According to ML-r2SCAN meta-GGA, Al<sub>2</sub>GeO<sub>5</sub> (P2<sub>1</sub>/c) has a r2SCAN high-frequency relative permittivity of 3.09.